Estimated by a model fitted to DFT

Within ML-r2SCAN+rVV10, the orthorhombic Co₂Si(100)/hcp Tl(101̄0) interface is found to have a work of separation of 2.25 J/m². the delafossite PtCoO₂(0001)/MAX-phase Zr₂InN(0001) interface was studied in ML-r2SCAN+rVV10, where its work of separation equals 7.11 J/m². Within ML-r2SCAN+rVV10, the cubic YIr₂(100)/rhombohedral SrCN₂(011̄2) interface (remark: this method failed a lab check: work of separation) is found to have a work of separation of 1.37 J/m². Within ML-r2SCAN+rVV10, the tetragonal MnAl(001)/pyrite-type CuS₂(100) interface is found to have a work of separation of 3.44 J/m². Within ML-r2SCAN+rVV10, the L12 CuAu₃(110)/half-Heusler NbFeSb(110) interface (remark: this method failed a lab check: work of separation) is found to have a work of separation of 2.84 J/m². Within ML-r2SCAN+rVV10, the cubic YZn(100)/rhombohedral Sb₂TeSe₂(0001) interface (remark: this method failed a lab check: work of separation) is found to have a work of separation of 2.48 J/m². Within ML-r2SCAN+rVV10, CuZn(110) on LaGaO3(010) (orthorhombic perovskite structure) (remark: this method failed a lab check: a work of adhesion's change between two substrates) is found to have a work of separation of 1.77 J/m². AgMg(110) on Nb-ended Nb2AlC(0001) (211 MAX structure) was studied in ML-r2SCAN+rVV10 (remark: this method has passed no lab check, and failed one on pairs that react), where its work of separation equals 3.29 J/m².